Estimates from a network trained on simulations for known or invented materials (not simulated directly)

[ML-r2SCAN meta-GGA] Mn3Zn2 (I4/mmm, No. 139): daylight transmittance of a 10 nm film = 29.2 %
[ML-r2SCAN meta-GGA] Cu5NiZn6 (Immm, No. 71): atomization energy per atom with SOC = 2.88 eV atom⁻¹
[ML-r²SCAN+U] Ni3CoFeRuO8 (R3m): minimum phonon thermal conductivity = 1.62 W/m-K
[ML-r²SCAN+rVV10] KAgYBr5 (I4mm, No. 107): electron density-of-states effective mass = 0.52 m0
[ML-HSE06 hybrid DFT] BaPtP2O7 (P-1, No. 2): refractive index = 1.71
[ML-r2SCAN meta-GGA] La4Al3Zn7Ga2 (R3, No. 146): elastic stiffness C13 = 39 GPa
[ML-r²SCAN+rVV10] InAlSeS2 (Cmc2_1, No. 36): phonon free energy at 50 K = 39.7 meV atom⁻¹
[ML-r2SCAN meta-GGA] V3S (Pm-3n, No. 223): interband imaginary permittivity ε″ at 1 eV = 50.3